Estimates from a network trained on simulations for possibly hypothetical materials:

SrAsVO6 in P3 by ML-DFT (r2SCAN) -> static dielectric constant 16
La2Mo2O7 in Pm by ML-r2SCAN+U, with HSE06's ε∞ -> static dielectric constant 29
Ba2Ca2MgZnSb2P2 in C2/c by ML-r2SCAN and r2SCAN+rVV10 -> static dielectric constant 18
KNa2P3O9 in P-1 by ML-DFT (r2SCAN) -> static dielectric constant 5.7
NaSm3GeS7 in P63 by ML-r2SCAN and PBEsol+U -> static dielectric constant 16
RbSc(SO3)Cl2 in P-1 by ML-DFT (r2SCAN) -> static dielectric constant 7
K2Sc2Ge3Te3Se5 in P41212 by ML-r2SCAN and r2SCAN+rVV10 -> static dielectric constant 14
Y2TlIn2SbC2O13 in P-1 by ML-DFT (r2SCAN) -> static dielectric constant 15
Nd2OS2 in P4/mmm by ML-DFT (r2SCAN) -> static dielectric constant 20
K2Sn3F6(F2) in C2/m by ML-hybrid DFT (HSE06) -> static dielectric constant 9
Ac2NiMnO6 in R-3 by ML-PBEsol+U -> static dielectric constant 26
Na2ThMoO6 in Cmc21 by ML-r2SCANh -> static dielectric constant 10
cadmium metavanadate in C2/m by ML-r2SCAN+U and HSE06 -> static dielectric constant 15
Ba4ZrWI2O8 in P21/c by ML-DFT (r2SCAN) -> static dielectric constant 21
SrMg44Bi21As9 in C2/m by ML-HSEsol -> static dielectric constant 21
Cu3MoO6 in P21/c by ML-DFT (r2SCAN) -> static dielectric constant 22
AgCNH2S2 in I-42d by ML-DFT (r2SCAN) -> static dielectric constant 9
Y2NiOsO6 in P21/c by ML-r2SCAN+U and HSE06 -> static dielectric constant 17
La2Cu2O5 in C2/c by ML-r2SCANh -> static dielectric constant 19
Rb2Sb2OF10 in P21/c by ML-hybrid DFT (HSE06) -> static dielectric constant 5.4
Fe3CoSnF16 in P1 by ML-r2SCAN+U and HSE06 -> static dielectric constant 8
CaMnO(SeO3) in C2 by ML-r2SCAN+U and HSE06 -> static dielectric constant 9
SrZn7O8 in P3m1 by ML-DFT (r2SCAN) -> static dielectric constant 10
lithium zinc arsenide in F-43m by ML-r2SCANh -> static dielectric constant 15